Estimates for ideal, clean interfaces

With ML-estimated r2SCAN+rVV10, we obtain for C40 TaGe2 (0001) on cubic Sc3InN (110) a work of separation of 2.33 J/m².
Calculations on Fd-3m YIr2(110) on Fm-3m Co(110) with ML-estimated r2SCAN+rVV10 yield a work of separation of 3.65 J/m².
Calculations on bcc Cr (100) on L21 Co2FeAl (100) with ML-estimated r2SCAN+rVV10 yield a work of separation of 4.24 J/m².
With ML-estimated r2SCAN+rVV10, we obtain for monoclinic As2Te3 (001) on triclinic In4Sn3O12 (100) a work of separation of 0.73 J/m².
With ML-estimated r2SCAN+rVV10, we obtain for orthorhombic IrGe (001) on columbite CaNb2O6 (100) (remark: this method failed a lab check: work of separation) a work of separation of 1.08 J/m².
Calculations on Fm-3m Ni(111) on P4/nmm SrHBr(001) with ML-estimated r2SCAN+rVV10 (remark: this method failed a lab check: work of separation) yield a work of separation of 0.5 J/m².
With ML-estimated r2SCAN+rVV10, we obtain for R-3c LaCuO3(01-12) on I4/mmm K2MgH4(001) (remark: this method failed a lab check: work of separation) a work of separation of 1.97 J/m².
With ML-estimated r2SCAN+rVV10, we obtain for hexagonal Hf5Al3N (10-10) on cubic YPd3 (100) a work of separation of 4.13 J/m².
Calculations on WC-type MoP (10-10) on tetragonal Hf3Si2 (100) with ML-estimated r2SCAN+rVV10 yield a work of separation of 3.3 J/m².
Calculations on Pnma SrRuO3(010) on Fd-3m LaNi2(100) with ML-estimated r2SCAN+rVV10 yield a work of separation of 3.95 J/m².
With ML-estimated r2SCAN+rVV10, we obtain for I41/amd Mo2N(001) on Pm-3m ScAl3(111) a work of separation of 2.92 J/m².
Calculations on cubic ZrRu (100) on TaN (10-10) (P-6m2) with ML-estimated r2SCAN+rVV10 yield a work of separation of 3.93 J/m².